This document contains no calculations or measurements, only machine-learned estimates of what each named method would give. Some random noise has been added.

The surrogate HSE06 binding energy (positive if they attract) (between neutral defects) for Br on Si's site next to Ni on Ge's site in zinc-blende SiGe (F-43m, an ordered alloy) is 2.15 eV.
Property: film-substrate work of separation (including relaxation, with the impurity remaining on the surface where it is more stable); system: the indium (101)/TaN-terminated ditantalum nitride (112̄1) stack with 1.1e15 zirconium atoms per square centimetre between the layers (remark: not checked against measurements); surrogate r²SCAN value: about 2.5 J/m².
The surrogate HSE06 functional places the E_bind for neutral defects (energy released on pairing) for an O dopant on a Ge site neighboring a Zr interstitial (O_Ge–Zr_i) in zinc-blende SiGe (F-43m, compositionally ordered alloy) at 2.85 eV.
Going by surrogate HSE06, the trapping energy (energy released when the neutral cluster binds one more neutral interstitial) for one palladium atom in an interstitial position trapped by the dopant-decorated vacancy CV in Ge should be about 3.4 eV.
In the surrogate HSE06 description of Ru(Hf)–Ag(Hf) in m-HfO2, the association energy (neutral defects, isolated defects minus complex) is 1.3 eV.
